Estimated by a model fitted to DFT

beta-Ga2O3 (space group C2/m), Ba on Ga's site next to Lu on Ga's site by ML-predicted HSE06 => pair binding energy for neutral defects (energy released on pairing) 0.2 eV
hafnon (HfSiO4), In dopant on a Hf site neighboring a Hf vacancy by surrogate HSE06 => pair binding energy for (In_Hf-V_Hf)³⁻ from In_Hf⁻ + V_Hf²⁻ (energy released on pairing) -0.46 eV
zinc-blende InP, Cu interstitial neighboring an O interstitial by ML-predicted HSE06 => pair binding energy for (Cu_i-O_i)⁺ from Cu_i⁺ + O_i⁰ (energy released on pairing) 0.2 eV
2H-MoS2 (space group P63/mmc), Si on Mo's site next to interstitial Li by ML-HSE06 => pair binding energy for neutral defects (energy released on pairing) 1.72 eV
monoclinic ordered Hf0.5Zr0.5O2 (space group Pc, #7), Co interstitial neighboring a F interstitial, alloy in an ordered configuration by ML-estimated HSE06 => pair binding energy for (Co_i-F_i)⁻ from Co_i⁰ + F_i⁻ (energy released on pairing) 0.32 eV
4H-SiC, B dopant on a Si site neighboring a Ni interstitial by ML-estimated HSE06 => pair binding energy for (B_Si-Ni_i)⁻ from B_Si⁻ + Ni_i⁰ (energy released on pairing) 0.74 eV
wurtzite BeO (space group P63mc), Br on O's site next to interstitial N by estimated HSE06 => pair binding energy for neutral defects (energy released on pairing) 5.68 eV
c-Si, Te at a substitutional site neighboring a Li interstitial by ML-estimated HSE06 => pair binding energy for p-type limit, E_F = E_v (energy released on pairing) -0.74 eV
baddeleyite (ZrO2), K dopant on a Zr site neighboring a Si dopant on an O site by surrogate HSE06 => pair binding energy for (K_Zr-Si_O)⁵⁺ from K_Zr⁻ + Si_O⁶⁺ (energy released on pairing) 3.7 eV
theta-Al2O3, Mg dopant on an Al site neighboring a Mg dopant on an Al site by ML-HSE06 => pair binding energy for p-type limit, E_F = E_v (energy released on pairing) 0.28 eV
bixbyite In2O3 (space group Ia-3, #206), Ag dopant on an In site neighboring a La dopant on an In site by surrogate HSE06 => pair binding energy for (Ag_In-La_In)²⁻ from Ag_In²⁻ + La_In⁰ (energy released on pairing) 0.13 eV
polar orthorhombic HfO2 (space group Pca21, #29), Sn dopant on a Hf site neighboring a Zr dopant on a Hf site by estimated HSE06 => pair binding energy for neutral defects (energy released on pairing) 0 eV
wurtzite GaN (space group P63mc), Cl on N's site next to Si on Ga's site by ML-estimated HSE06 => pair binding energy for (Cl_N-Si_Ga)⁺ from Cl_N⁰ + Si_Ga⁺ (energy released on pairing) 0.13 eV
wurtzite AlN (space group P63mc, #186), Ag dopant on an Al site neighboring a Fe dopant on an Al site by surrogate HSE06 => pair binding energy for (Ag_Al-Fe_Al)³⁻ from Ag_Al²⁻ + Fe_Al⁻ (energy released on pairing) -0.89 eV
romarchite (SnO), Mn dopant on a Sn site neighboring a N dopant on an O site by ML-estimated HSE06 => pair binding energy for neutral defects (energy released on pairing) 0.71 eV
anatase (TiO2), Mg dopant on a Ti site neighboring a Cl interstitial by surrogate HSE06 => pair binding energy for (Mg_Ti-Cl_i)²⁻ from Mg_Ti²⁻ + Cl_i⁰ (energy released on pairing) 0.45 eV
β-Si3N4, Sc dopant on a Si site neighboring a Se dopant on a N site by surrogate HSE06 => pair binding energy for (Sc_Si-Se_N)²⁻ from Sc_Si⁻ + Se_N⁻ (energy released on pairing) -0.28 eV
α-quartz SiO2, Ag dopant on a Si site neighboring a P dopant on a Si site by estimated HSE06 => pair binding energy for E_F = E_v + E_g/2 (energy released on pairing) 2.76 eV
Ge-I, Te at a substitutional site neighboring Te at a substitutional site by estimated HSE06 => pair binding energy for E_F = E_v + E_g/2 (energy released on pairing) -0.88 eV
periclase (MgO), Mg vacancy neighboring a F interstitial by estimated HSE06 => pair binding energy for (V_Mg-F_i)²⁻ from V_Mg²⁻ + F_i⁰ (energy released on pairing) 1.19 eV
zinc-blende GaAs (space group F-43m), Cd on Ga's site next to interstitial C by estimated HSE06 => pair binding energy for n-type limit, E_F = E_c (energy released on pairing) -0.01 eV
wurtzite ZnO, S dopant on an O site neighboring a Si dopant on an O site by estimated HSE06 => pair binding energy for p-type limit, E_F = E_v (energy released on pairing) 0.5 eV
zinc-blende ZnS, Cr interstitial neighboring a Ni interstitial by surrogate HSE06 => pair binding energy for (Cr_i-Ni_i)⁰ from Cr_i⁰ + Ni_i⁰ (energy released on pairing) 0.45 eV